Surrogate-model predictions

formula  theory  remark  work of separation [J/m²]
Fm-3m Au(110) on P42/mnm SnO2(100)  ML-predicted r2SCAN+rVV10  this method failed a lab check: work of separation  0.95
Fm3̄m VN(100)/Fm3̄m Ag(110) interface  ML-predicted r2SCAN+rVV10  -  1.38
Cmcm YSi(010)/Pm3̄m ZrRu(110) interface  ML-predicted r2SCAN+rVV10  -  2.31
Fm3̄m Rb₂PtCl₆(111)/R3̄m Cs₂O(0001) interface  ML-predicted r2SCAN+rVV10  -  0.48
Fm3̄m BaS(100)/P4₂/mnm GeO₂(100) interface  ML-predicted r2SCAN+rVV10  -  0.65
Fm3̄m Ar(100)/Cmce BaSiN₂(010) interface  ML-predicted r2SCAN+rVV10  -  0.18
Pm3̄m KMgF₃(100)/P6₃mc PbI₂(0001) [4H polytype] interface  ML-predicted r2SCAN+rVV10  -  0.19
P6₃/mmc Pt₂Si₃(0001)/Pn3̄m Cu₂O(111) interface  ML-predicted r2SCAN+rVV10  this method failed a lab check: work of separation  1.99
Fm3̄m HoS(100)/I4/m Ti₅Se₄(110) interface  ML-predicted r2SCAN+rVV10  -  1.01
P6₃/mmc Ta₄AlC₃(0001)/4H SiC(0001)B interface  ML-predicted r2SCAN+rVV10  this method failed a lab check: work of separation  5.47
I4/mcm Pt₃Ge(101)/I4/mmm TiH₂(101) interface  ML-predicted r2SCAN+rVV10  -  2.96
P42/mnm V8N(100) on P63/mmc MnBi(10-10)  ML-predicted r2SCAN+rVV10  -  2.92